Estimated by a model fitted to DFT

According to surrogate r²SCAN+rVV10, a cubic Si(111)/rhombohedral AlF3(10-14) junction has an ideal work of separation (W_sep) of 1 J m⁻².

At the surrogate r²SCAN+rVV10 level, Pm-3m LaZn(100) on I-42d SiO2(001) (remark: this method failed a lab check: work of separation) shows an ideal work of separation (W_sep) of 2.75 J m⁻².

At the surrogate r²SCAN+rVV10 level, a trigonal Ta2C(10-10)/rhombohedral GaBO3(10-11) junction (remark: this method failed a lab check: work of separation) shows an ideal work of separation (W_sep) of 2.95 J m⁻².

According to surrogate r²SCAN+rVV10, a C15 HfMo2(110)/cubic LiCl(100) junction (remark: this method failed a lab check: work of separation) has an ideal work of separation (W_sep) of 0.79 J m⁻².

At the surrogate r²SCAN+rVV10 level, a fcc Pb(111)/rhombohedral InSe(0001) junction (remark: this method failed a lab check: work of separation) shows an ideal work of separation (W_sep) of 0.37 J m⁻².

According to surrogate r²SCAN+rVV10, a cubic DyH2(111)/monoclinic SrSiO3(10-1) junction (remark: this method failed a lab check: work of separation) has an ideal work of separation (W_sep) of 0.83 J m⁻².

According to surrogate r²SCAN+rVV10, a hexagonal TaB2(10-11)/rhombohedral RbTmO2(0001) junction (remark: this method failed a lab check: work of separation) has an ideal work of separation (W_sep) of 0.36 J m⁻².

At the surrogate r²SCAN+rVV10 level, P63/mmc Co(10-11) on P4/mmm TiAl(110) shows an ideal work of separation (W_sep) of 4.19 J m⁻².

According to surrogate r²SCAN+rVV10, the Cu3Au(111)/NiSi(011) (MnP type) interface (remark: this method has passed no lab check, and failed one on pairs that react) has a separation work of 2.8 J m⁻².

According to surrogate r²SCAN+rVV10, a phase III KNO3(11-20)/rhombohedral NaRhO2(10-14) junction has an ideal work of separation (W_sep) of 0.79 J m⁻².

According to surrogate r²SCAN+rVV10, a fcc Cu(111)/tetragonal FePt(100) junction has an ideal work of separation (W_sep) of 3.44 J m⁻².

According to surrogate r²SCAN+rVV10, a cubic LaRu2(111)/antifluorite Li2O(111) junction (remark: this method failed a lab check: work of separation) has an ideal work of separation (W_sep) of 0.96 J m⁻².

According to surrogate r²SCAN+rVV10, a tetragonal InGaAs2(100) [zincblende (110)]/hexagonal K3Sb(0001) junction has an ideal work of separation (W_sep) of 0.46 J m⁻².

At the surrogate r²SCAN+rVV10 level, a cubic LaPb3(100)/monoclinic ScNbO4(010) junction (remark: this method failed a lab check: work of separation) shows an ideal work of separation (W_sep) of 1.21 J m⁻².

At the surrogate r²SCAN+rVV10 level, the CoAl(110)/SrF2(111) (fluorite type) interface (remark: this method failed a lab check: a work of adhesion's change between two substrates) shows a separation work of 0.44 J m⁻².

According to surrogate r²SCAN+rVV10, a D03 LaMg3(110)/delafossite PtCoO2(01-12) junction has an ideal work of separation (W_sep) of 3.11 J m⁻².